| compound | symmetry | case | method | result |
|---|---|---|---|---|
| monoclinic RhPtSn₂ | No. 11 | (001) face | ML-RPBE | energy of hydrogen adsorption with the revised Perdew–Burke–Ernzerhof (RPBE) functional -0.2 eV |
| orthorhombic LaMgAlSiIr | No. 47 | - | ML-DFT-r2SCAN | ΔE_f -0.7 eV per atom |
| LiGaSe2 | Pna21 | (010) surface | ML-r2SCAN+rVV10 | E_vac − E_VBM 6.3 eV |
| rhombohedral LuGaN₂ | No. 166 | (011̄2) face | an ML model of the study of adsorption in HSE06 (starting from r2SCAN's structures) | ΔE_S* (HSE06) -0.6 eV |